| formula | space group | theory | ion-clamped dielectric constant |
|---|---|---|---|
| BePtO3 | R-3, no. 148 | ML-r2SCAN meta-GGA | 6.42 |